Bi2Sc4SiS5 in C2/m, (001) surface; ML-DFT-r2SCAN; work function φ 4.97 eV
iron arsenide (FeAs) in P6₃/mmc, (0001) surface; ML-DFT-r2SCAN; work function φ 4.89 eV
Ca₂ZnIrGe₂ in Ibam, (010) surface; ML-DFT-r2SCAN; work function φ 2.35 eV
LaPt₂Zn in Cmcm, (150) surface; ML-DFT-r2SCAN; work function φ 3.54 eV
SrRh₄B₄ in P4₂/n, (130) surface; ML-DFT-PBEsol; work function φ 4.24 eV
Sr₁₂P₆O in R3̄, (101̄0) surface; ML-DFT-PBEsol; work function φ 2.60 eV
PdCu₂Sb₂ in Pnma, (011) surface; ML-DFT-r2SCAN; work function φ 4.59 eV
TaTi₄N₃ in Cmcm, (001) surface; ML-DFT-r2SCAN; work function φ 3.57 eV